Predictions of a model fitted to DFT (not simulated directly).

At the ML-DFT (r2SCAN) level, ClI5Zn2 (P2_1/m) shows an electron effective mass m* of 1.2 m_e.
According to ML-DFT (r2SCAN), a-Ge0.92Y0.08O1.96 (remark: a learned potential made the glass) has a formation energy of -2.2 eV/atom.